Approximate values: calculated results with some random noise added.

Density functional theory with approximate r²SCAN with HSE06 band edges puts the Schottky barrier to the conduction band for Hf₅Si₃ deposited on 6H-SiC(0001̄) (remark: this method failed its lab check) at 0.76 eV.
Method: approximate r²SCAN+rVV10 with HSE06 band edges; property: Schottky barrier to the conduction band; structure: Y₂C₃(110) (I4̄3d) on top of BiSe₂(100) (C2/m) (remark: this method failed a lab check: a barrier's change between two metals on one substrate); value: about 0.2 eV.
The value we adopt for the approximate r²SCAN+rVV10 with HSE06 band edges Schottky barrier to the conduction band of monolayer BiOCl on Ag(111) (remark: this method failed a lab check: a barrier's change between two contacts, against spectra) is about -0.1 eV.
Our approximate r²SCAN with HSE06 band edges estimate of the Schottky barrier to the conduction band for NbNi₃ deposited on AlGaN₂(101̄0) (remark: this method failed its lab check) is 1.96 eV.
In this work, the conduction band offset of Zr₀.₇Nb₀.₃O₁.₃₁N₀.₅₆ with respect to 4H-SiC for amorphous Zr0.7Nb0.3O1.31N0.56 on 4H-SiC (remark: a learned potential made the glass; this method failed a lab check: barrier for electrons) at the approximate r²SCAN with hybrid band edges level is -0.73 eV.
Turning to I4/mcm CuAl2(110) on Fm-3m K2Te(111) (remark: this method failed a lab check: a barrier's change between two metals on one substrate), the approximate r²SCAN+rVV10 with HSE06 band edges Schottky barrier to the conduction band amounts to about 1.22 eV.
The approximate r²SCAN+rVV10 with HSE06 band edges prediction for the Schottky barrier to the conduction band of ZrSi₂(001) (Cmcm) on top of BaMg₂As₂(101̄1) (P3̄m1) (remark: this method failed a lab check: a barrier's change between two metals on one substrate) is about 0.76 eV.
The approximate r²SCAN+rVV10 with HSE06 band edges prediction for the Schottky barrier to the conduction band of R-3m PtCoO2(01-12) on P3121 Te(10-10) (remark: this method failed a lab check: a barrier's change between two metals on one substrate) is about 0.55 eV.
